ML estimates for possibly hypothetical materials (not first-principles results).

| formula | symmetry | functional | bulk modulus B [GPa] |
|---|---|---|---|
| Zn2MnSb2O8 | P41212 | ML-DFT (r2SCAN) | 152 |